Actually the ML-estimated band gap of Cs3.97Rb0.03HgSe4HO0.5 is 2.27 electron volts.

Among its properties, Ag5Ni2InSe6 has an ML-estimated band gap energy of 0.67 eV.

The ML-estimated band gap of Ba1.98Ca0.02SeS takes the value 3.11 electron-volts.

Correction: the ML-estimated band gap of CuAl2Sb4Se4S6 is 1.33 electron-volts.